Estimates, from a fitted model

# ML-estimated bandgap [electron volts]; ML-estimated formation energy [eV/atom]; ML-estimated highest phonon frequency [cm⁻¹]; ML-estimated bulk modulus [GPa]; ML-estimated Debye temperature Θ_D [K]
Ba2SnIrSe6 | 0.92 -1.15 237 43.7 178
Ba3Yb1.8Dy0.2TeO5 | 2.89 -3.16 550 74 256
MgHfO3 (Pbam) | 6.32 -3.56 732 168 526
AgP9S22 | 2.18 -0.25 641 14.7 209
Sr1.2Ba0.8NiMoO6 | 2.04 -2.51 825 134 428
B3Mo(ClO2)3 | 2.93 -2.00 1617 18.2 277
Zn0.85Mg0.15GeP2 (I-42d) | 1.99 -0.29 413 78 422
CaMg0.98Zn1.02AlN3 | 3.18 -1.04 737 125 602
TbAl0.06Ga0.94O3 | 5.12 -3.15 706 186 504
Ga4S3 | 1.87 -0.71 349 42.4 308
NaY0.95Lu0.05O2 | 6.23 -3.13 506 92 498
Tb8Sc2S15 | 1.88 -2.33 354 84 302
Cu2HgGeS3.84Se0.16 | 1.35 -0.39 389 75 264
tetragonal Sr0.98La0.02O2 (I4/mmm) | 4.27 -2.24 852 82 390
IF3 | 3.13 -1.33 601 13.5 174
Cu2ZnSnS3.28Se0.72 | 1.44 -0.56 351 69 292
Co0.21Zn0.79Al2O4 | 4.97 -3.02 790 216 757
C4H19Rb19Hg7N4Se19 | 2.06 -0.57 2011 15.9 143
Ni2Te2Cl2O5 | 3.04 -1.16 698 43.0 288
MnZn2O3 | 3.02 -1.89 529 140 431
Gd4Mo(SeO)4 | 0.78 -2.65 552 89 270
monoclinic Na2CuO2 (C2/c) | 1.71 -1.35 601 61 405
ClPN2 | 4.72 -0.34 1396 16.1 276
ordered NTe0.5S1.5 | 2.13 0.36 963 13.6 181
In0.1Ga0.9P | 2.24 -0.50 380 84 420
Mg0.9Sr0.1Zn3S4 | 3.78 -1.22 373 70 335
Tb2HgSe4 | 1.28 -1.57 219 61 177
K12BaBe5As8 | 1.43 -0.56 712 21.7 218
Li2.91Ag0.09SbS3 | 2.46 -1.04 436 28.7 267
LiCu3SiTe4 | 1.56 -0.32 416 46.0 214
YBrO | 5.78 -3.31 528 42.9 261
GdZn2InTe5 | 1.25 -0.79 208 35.1 184